Learned estimates of DFT results for known or invented materials

compound; space group; method; birefringence at 589 nm
CsMg4(BO3)3; #8; ML-r2SCAN shifted to the HSE06 gap; 0.03
RbAlP2S7; #5; ML-r2SCAN shifted to the HSE06 gap; 0.16
C6H18F4N2Pd; #2; ML-r2SCAN+rVV10 shifted to the HSE06 gap; 0.07
BaLaGaO4; #33; ML-r2SCAN shifted to the HSE06 gap; 0.03